Estimates, from a fitted model

# ML-estimated forbidden gap [eV]; ML-estimated Debye temperature θ_D [K]; ML-estimated bulk modulus B [GPa]; ML-estimated indentation hardness [gigapascals]; ML-estimated atomic volume [Å^3]
P0.2Ta1.8NiO6 = 3.7, 476, 216, 9, 11.2
BaNb2P2S11 = 1.9, 236, 22.4, 2.3, 24
Hf0.94Zr0.06SiO4 = 7.5, 621, 247, 19, 10.8
YV3O9 = 2.7, 381, 60, 5.3, 14.1
ZnSe0.9S0.1 = 2.7, 278, 66, 1.5, 22
Mo0.95W0.05Te2 = 0.9, 202, 37.9, 2.3, 25
BiCuOS0.36Se0.64 = 0.9, 257, 85, 1.7, 17.0
Hg0.39Zn0.61O = 2.4, 230, 89, 3.8, 13.2
Sr3FeS4Br = 1.6, 259, 44.8, 2.2, 25
CdHg3(SeCl2)2 = 2.3, 135, 26.1, 0.51, 27
Ga(BrO3)3 = 4.8, 262, 25.8, 2.9, 14.8
Ba4Sb3Se8Cl = 1.5, 185, 31.6, 1.2, 31
Ba0.9Ca0.1La2NiO5 = 2.4, 340, 112, 6.1, 15.0
NaMgAlH6 = 4.4, 568, 36.2, 3.3, 10.2
CaP3Se9N = 2.0, 179, 20.7, 1.7, 26
La0.3N3Sm0.7W = 1.5, 401, 169, 9, 13.1
Ag0.25Na0.75GaAl4S8 = 3.3, 324, 42.6, 3.7, 22
BaRb2SnTe4 = 1.6, 128, 15.1, 1.0, 40
Cs2CrSbO6 = 1.7, 223, 33.2, 4.0, 18.8
F5Na2Tl = 5.1, 277, 44.5, 1.0, 13.4
YbPbClO2 = 3.3, 230, 60, 3.4, 18.5
CdP3.6Sb0.4 = 1.0, 282, 58, 4.1, 21
NaYSiS4 (P21/c) = 3.6, 294, 37.3, 2.7, 22
Rb2NaFeH6 = 2.5, 290, 24.0, 2.2, 14.3